Surrogate-model predictions

When diffusion of zirconium-site aluminum via zirconium vacancies in zirconia in P4_2/nmc, tetragonal (tetragonal, net charge -5) is calculated with estimated r2SCAN meta-GGA, the migration barrier is 2.57 eV.
We ran surrogate HSE06 hybrid DFT on interstitial palladium (Pd(i)) diffusion in zirconium silicate in I4_1/amd, tetragonal (zircon-type, doubly positive) and found that its migration barrier is 0.77 eV.
When interstitial tin (Sn(i)) diffusion in silicon nitride in P6_3/m, hexagonal (β-phase, net charge +4) is calculated with ML-predicted r2SCAN meta-GGA, the migration barrier is 0.55 eV.
When diffusion of carbon-site barium via carbon vacancies in carbon in Fd-3m, cubic (diamond-cubic, net charge 0) is calculated with ML-predicted r2SCAN meta-GGA, the migration barrier is 9.49 eV.